# ML estimates for materials that may not exist

When PdMgCaSi (No. 216) is calculated with ML-DFT (r2SCAN), the reflectance at 550 nm is 48.5 %.

When MgCu3Nb2 (C2/m) is calculated with ML-DFT (r2SCAN), the reflectance at 550 nm is 58.1 %.

We ran ML-DFT (r2SCAN) on Pt2PdSrBa (No. 8) and found that its reflectance at 550 nm is 42.1 %.

We ran ML-DFT (r2SCAN) on Ru12Bi8NbZr3 (No. 123) and found that its reflectance at 550 nm is 54.3 %.

We ran ML-r2SCAN+rVV10 on YLa3N4 (No. 65) and found that its reflectance at 550 nm is 25.6 %.

We ran ML-DFT (r2SCAN) on Sc17Ba2 (No. 166) and found that its reflectance at 550 nm is 55.2 %.

We ran ML-DFT (r2SCAN) on Zr4ZnC2Sb (P-6m2) and found that its reflectance at 550 nm is 46.4 %.

We ran ML-DFT (r2SCAN) on LaTa2Au6 (R-3m) and found that its reflectance at 550 nm is 55.4 %.

We ran ML-DFT (r2SCAN) on In2V3TiC2 (No. 156) and found that its reflectance at 550 nm is 51.6 %.

When Fe4YCaGe4 (No. 123) is calculated with ML-DFT (r2SCAN), the reflectance at 550 nm is 44.6 %.

We ran ML-DFT (r2SCAN) on MoGaV2MnN2 (No. 194) and found that its reflectance at 550 nm is 54.1 %.

We ran ML-DFT (r2SCAN) on ZnNi5Mg6 (No. 10) and found that its reflectance at 550 nm is 53.6 %.

When PbAlDy (No. 186) is calculated with ML-DFT (r2SCAN), the reflectance at 550 nm is 54.4 %.

We ran ML-DFT (r2SCAN) on AuCuLa6 (No. 139) and found that its reflectance at 550 nm is 66.3 %.

We ran ML-DFT (r2SCAN) on MgIrPdAl (F-43m) and found that its reflectance at 550 nm is 56.2 %.

When Mg8Mn4AlIn8Ag (P4/mmm) is calculated with ML-DFT (r2SCAN), the reflectance at 550 nm is 71.3 %.

We ran ML-r2SCAN+rVV10 on Bi3SrBa3I (No. 125) and found that its reflectance at 550 nm is 31.7 %.

When La3Np10 (No. 166) is calculated with ML-r2SCAN+rVV10, the reflectance at 550 nm is 65.3 %.

When V4Hf2Si3C3 (No. 15) is calculated with ML-DFT (r2SCAN), the reflectance at 550 nm is 47.1 %.

We ran ML-DFT (r2SCAN) on Ca7Ni4Ge13 (P4/m) and found that its reflectance at 550 nm is 51.9 %.

We ran ML-DFT (r2SCAN) on Nd4Sc2GeTe5P2 (Immm) and found that its reflectance at 550 nm is 34.5 %.

We ran ML-DFT (r2SCAN) on Ir2SnHf (No. 123) and found that its reflectance at 550 nm is 50.6 %.

We ran ML-DFT (r2SCAN) on MgIr4GaC2 (P-6m2) and found that its reflectance at 550 nm is 48.4 %.

When Cu3Pd2Ca4 (No. 12) is calculated with ML-DFT (r2SCAN), the reflectance at 550 nm is 55.7 %.

We ran ML-DFT (r2SCAN) on Sn4VGa8 (No. 6) and found that its reflectance at 550 nm is 71.3 %.

We ran ML-DFT (r2SCAN) on AlCe3 (No. 221) and found that its reflectance at 550 nm is 65.5 %.

When GaAuCu6 (No. 187) is calculated with ML-DFT (r2SCAN), the reflectance at 550 nm is 70.7 %.

When Al6Ru5Co (No. 65) is calculated with ML-DFT (r2SCAN), the reflectance at 550 nm is 34.5 %.

We ran ML-DFT (r2SCAN) on La2Ni4AlSn3 (P-4m2) and found that its reflectance at 550 nm is 45.1 %.

We ran ML-DFT (r2SCAN) on Zn3Ga5 (No. 65) and found that its reflectance at 550 nm is 89.9 %.

When NbRhPd2 (I4/mmm) is calculated with ML-DFT (r2SCAN), the reflectance at 550 nm is 60.2 %.

We ran ML-DFT (r2SCAN) on La8PbGe5 (I-4) and found that its reflectance at 550 nm is 45.2 %.